orthorhombic MgCScO4 (Imma) / ML-r2SCAN+U / effective mass of electrons 2.44 m_0
monoclinic Na2AcU2SnSe7 (C2/m) / ML-r2SCAN+rVV10 / predicted energy gap 0.28 eV